MnNi3Al2 (P4/mmm)
functional: ML-r2SCAN meta-GGA
plasma frequency: 5.51 eV

BeAlB4 (Cmmm)
functional: ML-r2SCAN, from the Fermi surface
mean plasma frequency: 6.15 eV

VIrSi2 (P3m1)
functional: ML-r2SCAN meta-GGA
plasma frequency: 2.99 eV

La6MgNi2 (Immm)
functional: ML-r2SCAN meta-GGA
r2SCAN plasma frequency: 1.81 eV

Sc16Co7Pd8C (Fm-3m)
functional: ML-r2SCAN meta-GGA
plasma frequency: 2.60 eV

Hf6Pt2Si (Immm)
functional: ML-r2SCAN meta-GGA
plasma frequency: 1.98 eV

Sn4N2S (R-3m)
functional: ML-r2SCAN meta-GGA
plasma frequency: 2.46 eV

Ti10Mn8Pd3Au3 (Cmcm)
functional: ML-r2SCAN meta-GGA
plasma frequency: 2.53 eV

Ca6Ni2AuN (R3)
functional: ML-r2SCAN meta-GGA
plasma frequency: 2.15 eV

Sc3Zr3PdTe2 (I4mm)
functional: ML-r2SCAN meta-GGA
plasma frequency: 2.90 eV

Nb4VW5 (P4/mmm)
functional: ML-r2SCAN meta-GGA
plasma frequency: 7.53 eV

Nb3Ni8Ga (P3m1)
functional: ML-r2SCAN meta-GGA
plasma frequency: 2.16 eV

Sr2NiIn (P4mm)
functional: ML-r2SCAN meta-GGA
plasma frequency: 3.41 eV

La3DySb2 (Ibam)
functional: ML-r2SCAN+rVV10
plasma frequency: 2.47 eV

Nb2Fe3As (R-3m)
functional: ML-r2SCAN meta-GGA
plasma frequency: 2.67 eV

Sr3Ta (Pmmn)
functional: ML-r2SCAN+rVV10, from the Fermi surface
mean plasma frequency: 1.89 eV